## NaCl(110)/TiAl(101) interface
ML-r²SCAN+rVV10 results
remark: this method failed a lab check
interfacial work of separation: 0.57 J m⁻²

## PtCoO2(01−12)/Re(0001) interface
ML-r²SCAN+rVV10 results
remark: this method failed a lab check
interfacial work of separation: 3.03 J m⁻²

## N-ended Ta2N(−12−11)/Rh(111) interface
ML-r²SCAN+rVV10 results
remark: this method failed a lab check
interfacial work of separation: 4.28 J m⁻²

## C54-structured TiSi2(001)/W(110) interface
ML-r²SCAN+rVV10 results
remark: this method failed a lab check
interfacial work of separation: 4.81 J m⁻²

## ZnO(11−20)/Ca(001) interface
ML-r²SCAN+rVV10 results
remark: this method failed a lab check
interfacial work of separation: 2.03 J m⁻²

## MgF2(100)/Ti(0001) interface
ML-r²SCAN+rVV10 results
remark: this method failed a lab check
interfacial work of separation: 1.05 J m⁻²

## Mo(110) on W2B(101) (CuAl2 structure)
ML-r²SCAN+rVV10 results
remark: this method failed a lab check
interfacial work of separation: 5.43 J m⁻²

## ReO3(110)/Mo(110) interface
ML-r²SCAN+rVV10 results
remark: this method failed a lab check
interfacial work of separation: 2.85 J m⁻²

## AlN(11−20)/CoAl(110) interface
ML-r²SCAN+rVV10 results
remark: this method failed a lab check
interfacial work of separation: 2.12 J m⁻²

## Ca-ended CaSnO3(010)/Ag(111) interface
ML-r²SCAN+rVV10 results
remark: this method failed a lab check
interfacial work of separation: 0.75 J m⁻²

## Cu(111) on La2SiO5(−101) (X1 oxyorthosilicate structure)
ML-r²SCAN+rVV10 results
remark: this method failed a lab check
interfacial work of separation: 0.91 J m⁻²

## O-ended PtCoO2(0001)/Cd(0001) interface
ML-r²SCAN+rVV10 results
remark: this method failed a lab check
interfacial work of separation: 2.22 J m⁻²